Machine-learning estimates, not calculations

Formula; System; Theory; Binding energy Eb (EF at midgap, > 0 is attractive) [eV]
4H-SiC; Cr-Mg pair (Cr_i–Mg_Si); surrogate HSE06; 2.27
wurtzite GaN; Li-S pair (Li_i–S_N); ML-HSE06; -0.42